crystal & space group & method & lowest plasmon energy [eV] \\
\hline
Nb-Al compound NbAl$_2$ & I4/mmm & ML-r2SCAN & 18.1 \\
LaHo2ScPd & I41/amd & ML-r2SCAN & 11.4 \\
zirconium manganese phosphide (Zr$_3$Mn$_7$P$_4$) & C2/m & ML-r2SCAN & 19.8 \\
Cu-Rh-In compound Cu$_2$RhIn$_4$ & R$\bar{3}$m & ML-r2SCAN & 12.2 \\
Y-Hf-Al-Co compound Y$_{18}$HfAl$_8$Co$_7$ & I4/mmm & ML-r2SCAN & 13.4 \\
Sc-Mg-Pd-Ga compound ScMg$_2$Pd$_2$Ga & Pmc2$_1$ & ML-r2SCAN & 12.3 \\
Co-Rh-Pd-Ag compound CoRhPdAg & F$\bar{4}$3m & ML-r2SCAN & 9.6 \\
Sc3Ga4 & I4/mmm & ML-r2SCAN & 14.4 \\
La-Pt-Ru compound La$_2$PtRu$_7$ & P$\bar{4}$m2 & ML-r2SCAN & 10.3 \\
Y5Co2Al & I4/mcm & ML-r2SCAN & 12.7 \\
Y-Mg-In compound Y$_6$MgIn & I4$_1$/acd & ML-r2SCAN & 11.9 \\
PdGe$_3$Sn & P$\bar{1}$ & ML-r2SCAN & 15.7 \\
Cr5SnSe8 & Cm & ML-r2SCAN & 19.4 \\
Ca7Ti3Ga4Ag2 & I-42m & ML-r2SCAN & 11.7 \\
SrPd4Si2 & I4/mmm & ML-r2SCAN & 14.0 \\
V2MnTi3 & Cmmm & ML-r2SCAN & 10.9 \\
lanthanum indium platinum silicide (La$_2$InPt$_3$Si$_4$) & Pm & ML-r2SCAN & 15.4 \\
Tb$_6$Si$_2$PTe$_3$ & C2/m & ML-r2SCAN+rVV10 & 3.1 \\
CoSi$_2$Se & Cmcm & ML-r2SCAN & 20.2 \\
Cu-In-Sn compound Cu$_2$In$_3$Sn & P$\bar{4}$m2 & ML-r2SCAN & 12.3 \\
Y$_8$PtP$_3$Se$_3$ & R$\bar{3}$m & ML-r2SCAN+rVV10 & 15.7 \\
barium rhodium aluminum boride (Ba$_2$Rh$_6$AlB) & R$\bar{3}$m & ML-r2SCAN & 11.7 \\
Mn2GaPo & P4/nmm & ML-r2SCAN & 14.8 \\
Mn-Al-Ga compound MnAlGa & F$\bar{4}$3m & ML-r2SCAN & 15.8 \\